Machine-learning estimates, not calculations

| Formula | Theory | Remark | Result |
|---|---|---|---|
| BaWO4(101) with a Nb(110) overlayer | ML-r2SCAN+rVV10 | this method failed a lab check: a work of adhesion's change between two substrates | work of separation (WoS) 0.81 J/m2 |
| hexagonal SrPd5(10-10)/cubic CuCl(100) junction | ML-r2SCAN+rVV10 | this method failed a lab check: work of separation | work of interfacial separation 1.38 J/m2 |
| cubic Fe3O4(100)/tetragonal MnIr(110) junction | ML-r2SCAN+rVV10 | - | work of interfacial separation 2.72 J/m2 |
| tetragonal CoPt(100)/orthorhombic Ca2Si(001) junction | ML-r2SCAN+rVV10 | this method failed a lab check: work of separation | work of interfacial separation 3.18 J/m2 |
| zinc-blende AlSb(111)B/trigonal MgI2(01-11) junction | ML-r2SCAN+rVV10 | - | work of interfacial separation 0.33 J/m2 |
| hexagonal YB2(10-11)/hexagonal CdS(11-20) junction | ML-r2SCAN+rVV10 | this method failed a lab check: work of separation | work of interfacial separation 1.79 J/m2 |
| hexagonal Hf(0001)/orthorhombic Cr3C2(101) junction | ML-r2SCAN+rVV10 | - | work of interfacial separation 5 J/m2 |
| Cmcm ScSi(111) on I-4 Zr3Te(110) | ML-r2SCAN+rVV10 | - | work of interfacial separation 2.88 J/m2 |
| orthorhombic Cs2P3(001)/orthorhombic GdAlO3(110) junction | ML-r2SCAN+rVV10 | - | work of interfacial separation 0.48 J/m2 |
| monoclinic Li3TaO4(001)/tetragonal Ba3TiS5(001) junction | ML-r2SCAN+rVV10 | - | work of interfacial separation 0.9 J/m2 |
| fcc Au(100)/body-centered tetragonal In(110) junction | ML-r2SCAN+rVV10 | - | work of interfacial separation 2.15 J/m2 |
| rhombohedral NaNO3(0001)/SiO2(101) [I-42d] junction | ML-r2SCAN+rVV10 | - | work of interfacial separation 1.64 J/m2 |
| tetragonal Pd4Se(110)/orthorhombic IrGe(011) junction | ML-r2SCAN+rVV10 | - | work of interfacial separation 3.22 J/m2 |
| fcc Th(110)/cubic LiZn(110) junction | ML-r2SCAN+rVV10 | - | work of interfacial separation 1.75 J/m2 |
| trigonal Co2AlSi2(01-11)/cubic C(111) junction | ML-r2SCAN+rVV10 | this method failed a lab check: work of separation | work of interfacial separation 4.5 J/m2 |
| tetragonal ZnF2(100)/hexagonal BaNiO3(11-20) junction | ML-r2SCAN+rVV10 | - | work of interfacial separation 1.44 J/m2 |
| Fm-3m ScSe(100) on P63/mmc VP(10-10) | ML-r2SCAN+rVV10 | - | work of interfacial separation 1.39 J/m2 |
| trigonal IrGe4(0001)/AuCu3-type TmIn3(111) junction | ML-r2SCAN+rVV10 | - | work of interfacial separation 2.22 J/m2 |
| Cmcm TiSi2(001) on I4/mcm Fe2B(101) | ML-r2SCAN+rVV10 | - | work of interfacial separation 3.71 J/m2 |
| AgMg(110) on HfC(001) (rock salt structure) | ML-r2SCAN+rVV10 | this method has passed no lab check, and failed one on pairs that react | work of separation (WoS) 1.69 J/m2 |
| hexagonal BaAg5(10-10)/tetragonal ZrH2(101) junction | ML-r2SCAN+rVV10 | - | work of interfacial separation 1.48 J/m2 |
| orthorhombic Ru2Si(001)/orthorhombic Ru4Si3(001) junction | ML-r2SCAN+rVV10 | - | work of interfacial separation 5.5 J/m2 |
| Fm-3m Na2S(110) on R3c BiFeO3(11-20) | ML-r2SCAN+rVV10 | - | work of interfacial separation 1 J/m2 |
| rhombohedral MoB2(10-14)/hexagonal PdTe(10-10) junction | ML-r2SCAN+rVV10 | - | work of interfacial separation 1.63 J/m2 |